Among its properties, GdAl3N4O12 has an ML-estimated band gap of 5.30 eV.
Among its properties, Sm0.6365Dy0.0335S2 has an ML-estimated band gap of 1.79 eV.
Among its properties, Al0.05Ga0.95Se has an ML-estimated band gap of 2.18 eV.
Among its properties, Rb3Sn0.11Sb1.89Br9 has an ML-estimated band gap of 2.43 eV.